crystal  symmetry  theory  predicted bandgap energy [eV]
Sc3SbTe2  P63/m  ML-DFT-PBEsol  0.00